| Compound | Symmetry | Theory | Remark | Result |
|---|---|---|---|---|
| interface of Si0.15625Ge0.84375 with In0.125Al0.875As on Si0.5Ge0.5(001) | - | ML-HSE06 + SOC | this method failed a lab check | hole barrier from the first layer into the second 0.90 eV |
| fcc copper(100)/orthorhombic perovskite potassium niobate (100) | - | ML-r2SCAN+rVV10 | this method failed a lab check | work of separation 0.52 J/m² |
| amorphous Ga–Zn–In–Sn–O (17.4 at.% Ga, 8.9 at.% Zn, 7.7 at.% In, 6.5 at.% Sn and 59.5 at.% O) | - | ML-r2SCAN+rVV10 | a learned potential made the glass | formation energy -1.83 eV/atom |
| Ca2HfBe4Ge2S12 | Pbca, no. 61 | ML-r2SCAN+rVV10 | - | bulk modulus 62 GPa |
| ML zirconium trisulfide on a vanadium disulfide electrode | - | ML-r2SCAN+rVV10 with HSE06 band edges | this method failed a lab check | electron barrier 0.95 eV |
| Ba2Sc5Be3C5F5 | Cc, no. 9 | ML-r²SCAN | - | hole mass 1.04 m_e |
| amorphous Al–Si–Hf–O (15.4 at.% Al, 12.2 at.% Si, 8.3 at.% Hf and 64.1 at.% O) | - | ML-r2SCAN with HSE06's shift | a learned potential made the glass; this method failed a lab check | predicted Tauc gap 6.08 eV |
| (110) CuAl2O4 surface | Fd-3m, no. 227 | an ML model of the study of adsorption in HSE06+D4 (starting from r2SCAN's structures) | - | adsorption energy of H by HSE06+D4 -1.91 eV |